A fitted model's guesses for possibly hypothetical materials (not first-principles results).

the interface of Al$_{0.9375}$In$_{0.0625}$Sb with InSb$_{0.0625}$P$_{0.9375}$, pseudomorphic on AlP$_{0.0625}$Sb$_{0.9375}$(001) was studied in ML-HSE06 with spin–orbit coupling (remark: this method failed a lab check), where its CBO (InP$_{0.9375}$Sb$_{0.0625}$ relative to In$_{0.0625}$Al$_{0.9375}$Sb) equals -1.04 eV.
the PbSe(111) [Fm-3m]/Li$_3$As(0001) [P6$_3$/mmc] heterointerface was studied in ML-r2SCAN+rVV10 with HSE06 band edges, where its VBO (PbSe relative to Li$_3$As) equals -0.10 eV.
Within ML-r2SCAN+rVV10 with HSE06 band edges, Cu$_3$Au(111) bonded to molybdite-structured MoO$_3$(100) is found to have a Schottky barrier height for electrons of 0.38 eV.
cubic ErCu₄Cd (F-43m, no. 216) was studied in ML-DFT (r2SCAN) (remark: 4f levels left out), where its predicted electronic band gap equals 0.00 eV.